crystal, theory, remark, unrelaxed work of separation [J/m²]
"film of Pt3Mo on Al2O3, interfacial oxygen 4.5 nm⁻²", ML-r2SCAN meta-GGA, a learned potential made the glass, 2.17
"film of NiPb on Al2O3, interfacial oxygen 7 nm⁻²", ML-r2SCAN meta-GGA, a learned potential made the glass, 1.65
Sc3Y on amorphous HfSiO4, ML-r2SCAN meta-GGA, a learned potential made the glass, 3.64
"film of crystalline Ti3Tc on ZrO2, interfacial oxygen 2 nm⁻²", ML-r2SCAN meta-GGA, a learned potential made the glass, 4.47